Estimated by a model fitted to DFT

monoclinic Ga2O3, substitutional magnesium on the gallium sublattice beside substitutional silver on the gallium sublattice | ML-HSE06 (remark: shallow levels aren't counted) | transition level above valence band (0/-1): 1.12 eV
diamond (C), O on C's site next to interstitial Ni | ML-predicted HSE06 (remark: shallow levels aren't counted) | +2/+1 thermodynamic level (from VBM): 0.22 eV
monoclinic HfO2, Mg_Hf-Be_i complex | estimated HSE06 (remark: shallow levels aren't counted) | location of ε(+2/0) above the valence band edge: 0.67 eV
α-quartz SiO2, Sc occupying one Si site and the Be-on-Si substitution side by side | ML-estimated HSE06 (remark: shallow levels aren't counted) | +1/0 ionization level above the VBM: 0.31 eV
4H-SiC (space group P63mc), Be at a site normally held by Si directly beside interstitial N | ML-estimated HSE06 (remark: shallow levels aren't counted) | ε(+1/0) − E_V: 0.78 eV
monoclinic ZrO2 (space group P21/c), Ba_Zr-Be_i pair | ML-predicted HSE06 (remark: shallow levels aren't counted) | energy of the 0/-2 transition above the valence band top: 4.65 eV
antiferrodistortive SrTiO3, Fe-on-Ti substitution with the Cl-on-O substitution as its nearest neighbour | estimated HSE06 (remark: shallow levels aren't counted) | position of the +3/+2 level above the VBM: 0.36 eV
θ-Al2O3, Sn_Al-Cr_i complex | ML-HSE06 (remark: shallow levels aren't counted) | location of ε(+2/+1) above the valence band edge: 3.81 eV
Ge-I, 1NN complex of an interstitial F atom with Sn substituting for Ge | surrogate HSE06 (remark: shallow levels aren't counted) | location of ε(+1/-1) above the valence band edge: 0.12 eV
2H-MoS2 (space group P63/mmc), Sr_Mo-Mn_i complex | estimated HSE06 (remark: shallow levels aren't counted) | +1/0 level relative to the VBM: 0.18 eV
wurtzite AlN (space group P63mc), La_Al-Mn_i pair | estimated HSE06 (remark: shallow levels aren't counted) | +2/+1 ionization level above the VBM: 2.11 eV
bixbyite In2O3, substitutional Ca on the In sublattice beside C substituting for O | ML-HSE06 (remark: shallow levels aren't counted) | ε(+5/+3) referenced to the valence band edge: 2.01 eV
hafnon, HfSiO4, substitutional In on the Hf site in the first coordination shell of Nb on the Hf sublattice | estimated HSE06 (remark: shallow levels aren't counted) | ε(-2/-3) referenced to the valence band edge: 7.22 eV
wurtzite BeO (space group P63mc), H at an interstitial site and Zn substituting for Be side by side | ML-estimated HSE06 (remark: shallow levels aren't counted) | ε(-1/-3) referenced to the valence band edge: 9.06 eV
zinc-blende ZnSe (space group F-43m), Sn replacing a Zn atom next to a F_i interstitial | ML-HSE06 (remark: shallow levels aren't counted) | ε(+1/-1) − E_V: 1.97 eV
rutile GeO2, nearest-neighbour pair of an interstitial Be atom and W at a site normally held by Ge | ML-predicted HSE06 (remark: shallow levels aren't counted) | ε(+4/+3) above the valence band maximum: 1.88 eV